# Properties predicted by machine learning for real and hypothetical materials

Task: estimate the ML model of a dielectric-dependent hybrid + SOC result for β-Al1.25In0.25Ga0.5O3/β-In0.25Ga1.75O3, coherently strained to (−201)-oriented β-AlIn0.5Ga0.5O3 (remark: this method failed a lab check).
Answer: valence band offset of β-Al1.25In0.25Ga0.5O3 with respect to β-In0.25Ga1.75O3 -0.24 eV